junction between In0.0625Al0.4375Ga0.5N and In0.125Al0.375Ga0.5N (substrate: ZnO(0001)) by ML-HSE06+SOC (remark: this method failed a lab check) -> barrier height for holes going from the first layer to the second layer -0.1 eV
amorphous SiO2 covered by W3Re by ML-r2SCAN meta-GGA (remark: a learned potential made the glass) -> work of adhesion W_ad for rigid separation 1.9 J m⁻²
CeSn3Bi5 (P2/m) by ML-r²SCAN+rVV10 -> heat of formation -0.2 eV atom⁻¹
Hf2Co2Cu2InZn (P-4m2), (113) surface by ML-r2SCAN meta-GGA -> surface energy 2.0 J m⁻²
Hg3Al4O9 (Cmm2), V_Al⁰, Al-rich by ML-r2SCAN meta-GGA -> formation enthalpy 11.3 eV
Sr3Ge2Sb4 (P21/c) by ML-r2SCAN meta-GGA -> predicted band gap 0.6 eV
LaPd4As2 (P42/mnm), (103) surface by ML-RPBE -> nitrogen adsorption energy calculated with the RPBE functional 0.7 eV
Ni2Te4Pt2Rh3O (P1), (-111) surface by ML-r2SCAN meta-GGA -> energy of adsorption of OOH (r²SCAN meta-GGA) 3.6 eV